ML estimates for possibly hypothetical materials (not first-principles results):

ML-r2SCAN shifted to the HSE06 gap run on C20H16 (P2_1, monoclinic) finished: n (E ∥ c, λ = 589 nm) = 2.0
ML-r2SCAN run on V12Ag2IrW15 (P21/c) finished: bulk modulus (K) = 246 GPa
ML-r2SCAN+rVV10 shifted to the HSE06 gap run on CaSrCl4F16 (P422, tetragonal) finished: Abbe number Vd = 38
ML-r2SCAN+rVV10 and PBEsol+U run on HgMgBaTe3 (Cmcm, orthorhombic) finished: ε_ionic = 13
ML-HSE06+D3 run on BeLi2S2 (Ibam, orthorhombic) finished: magnetization M = 0.00 μ_B/atom
ML-r2SCAN+rVV10 and r2SCAN run on Au4Cs5I (P4/mmm, tetragonal) finished: electron polaron effective mass = 0.5 m_e
ML-HSE06 run on C9H9N5O (P-1) finished: bandgap calculated with spin–orbit coupling (SOC) = 3.9 eV
ML-r2SCAN shifted to the HSE06 gap run on LaYMo2N6 (P21/m) finished: n at 589 nm = 3.0
ML-r2SCAN with HSE06's shift run on amorphous Zr56Nb44 oxide (remark: a learned potential made the glass; this method failed a lab check) finished: refractive index n at λ = 633 nm = 2.21
ML-r2SCAN+rVV10 run on ScPd3 (100) on a HfSi2 (010) substrate finished: Φ(ScPd3) − Φ(HfSi2) = -0.1 eV
ML-r2SCAN with HSE06 band edges run on MgCO3 (R-3c, rhombohedral), oxygen self-interstitial (remark: further charges may be stable) finished: E_CBM - E(+/0) = 6.3 eV
ML-r2SCAN and r2SCAN+rVV10 run on Ga2HgCl8 (C2/m, monoclinic) finished: frequency of the highest polar LO mode = 410 cm-1
ML-r2SCAN and r2SCAN+rVV10 run on La3RhGeSe7 (P63) finished: ε_ionic = 8
ML-r2SCAN+rVV10 with HSE06 band edges run on RaSb2F12 (P-1, triclinic), fluorine self-interstitial, under the most favorable growth conditions for the defect (remark: further charges may be stable) finished: E_f(q = -1, EF = E_VBM) = 5.4 eV
ML-r2SCAN run on Ca12MnMo3Rh3Au9 (P4/mmm) finished: CIELAB lightness L* = 82
ML-r2SCANh run on TaPuTe2O2 (P-6, hexagonal) finished: magnetization M = 0.45 μ_B/atom